Estimated by a model fitted to DFT

With estimated HSE06, we obtain for antisite carbon on the silicon sublattice paired with a vanadium interstitial in zinc-blende SiC an Eb (energy released on pairing) for neutral defects of 1.94 eV.

Calculations on a silicon dopant on a hafnium site paired with a tungsten dopant on a hafnium site (Si_{Hf}–W_{Hf}) in HfO2 [Pca21] with surrogate HSE06 (remark: shallow levels aren't counted) yield a charge-state transition level (4-/5-) referenced to the VBM of 5.44 eV.